Machine-learning estimates, not calculations

ML-estimated HSE06 gives Ca replacing C complexed with B replacing Si in 4H-SiC (remark: shallow levels aren't counted) an ε(2+/+) − E$_v$ of 0.51 eV. ML-predicted HSE06 predicts that La on Hf's site next to interstitial Na in monoclinic HfO2 in P21/c has a binding energy for $\mathrm{La_{Hf}}^{+}$ + $\mathrm{Na_{i}}^{+}$ -> ($\mathrm{La_{Hf}}$–$\mathrm{Na_{i}}$)$^{2+}$ (energy released on pairing) of 0.07 eV.